# Estimates from a network trained on simulations for possibly hypothetical materials

NaSr4O4F (space group I4/m) by ML-r2SCAN => energy of formation -2.9 eV per atom